(1 0 -1)-oriented monoclinic Bi<sub>5</sub>Sn<sub>2</sub>O<sub>12</sub> surface (C2/m) / ML-r2SCAN+rVV10 / workfunction: 4.94 eV
(1 0 -1)-oriented monoclinic Cd<sub>2</sub>Fe<sub>2</sub>Te<sub>3</sub>Mo<sub>2</sub>Se<sub>3</sub> surface (P2<sub>1</sub>/m) / ML-r2SCAN+rVV10 / ionization potential: 4.65 eV
(1 0 -1)-oriented monoclinic Pr<sub>3</sub>GeTe<sub>2</sub> surface (C2/m) / ML-r²SCAN / surface energy per unit area: 0.56 J m-2
orthorhombic MgBeSn<sub>2</sub>P<sub>4</sub> (Pban) / ML-r²SCAN / κ<sub>L</sub> (avg., isotopically pure, 300 K, r2SCAN-BTE): 18.4 W/mK
amorphous Si<sub>0.79</sub>Al<sub>0.14</sub>Y<sub>0.07</sub>O<sub>1.43</sub>N<sub>0.31</sub> / ML-r²SCAN (remark: a learned potential made the glass) / energy of formation (E<sub>form</sub>): -2.59 eV atom⁻¹
triclinic Ga<sub>4</sub>CuNi<sub>4</sub>Pd<sub>4</sub>Pt<sub>3</sub> (P1) / ML-r²SCAN / formation energy per atom: -0.39 eV atom⁻¹
trigonal Zr<sub>3</sub>BN<sub>5</sub> (P3) / ML-r²SCAN / κ<sub>L</sub> (avg., isotopically pure, 300 K, r2SCAN-BTE): 6.4 W/mK
amorphous HfO<sub>2</sub>–Al<sub>2</sub>O<sub>3</sub>–Nb<sub>2</sub>O<sub>5</sub>–GeO<sub>2</sub> (63.9 mol% HfO<sub>2</sub>, 10.8 mol% Al<sub>2</sub>O<sub>3</sub>, 9.6 mol% Nb<sub>2</sub>O<sub>5</sub>, 15.7 mol% GeO<sub>2</sub>) / ML-r²SCAN (remark: a learned potential made the glass) / static relative permittivity ε<sub>r</sub>: 16.1
monoclinic Pd<sub>3</sub>Sn<sub>2</sub>Te<sub>2</sub> (P2<sub>1</sub>/c) / ML-r²SCAN / shear modulus: 26.2 GPa
amorphous ZnO–In<sub>2</sub>O<sub>3</sub>–Al<sub>2</sub>O<sub>3</sub> (80.2 mol% ZnO, 16.2 mol% In<sub>2</sub>O<sub>3</sub>, 3.6 mol% Al<sub>2</sub>O<sub>3</sub>) / ML-r2SCAN+rVV10 (remark: a learned potential made the glass) / formation energy relative to the pure elements: -1.72 eV atom⁻¹
(0 1 1)-oriented orthorhombic PbGa<sub>2</sub>S<sub>4</sub> surface (Cccm) / ML-r²SCAN / surface energy per unit area: 0.22 J m-2
trigonal Pr<sub>6</sub>O<sub>7</sub>Se<sub>2</sub> (P-3m1) / ML-r²SCAN / shear modulus: 50 GPa